Calculated results with some random noise added

Task: estimate the approximate HSE06 result for sodium in place of one calcium atom next to interstitial hydrogen in fluorite CaF2.
Answer: neutral binding energy 6.33 eV

Q: What does approximate HSE06 give for the O monovacancy in the first coordination shell of the O vacancy in monoclinic HfO2?
A: The binding energy (positive if they attract) (v_O(-2) + v_O(-1) → v_O–v_O(-3)) is 0.59 eV.